Surrogate-model predictions

monoclinic HfO2, vacancy-beryllium pair (V_{O}–Be_{i}) | ML-hybrid DFT (HSE06) (remark: shallow levels aren't counted) | transition level above valence band (0/-1): 5.09 eV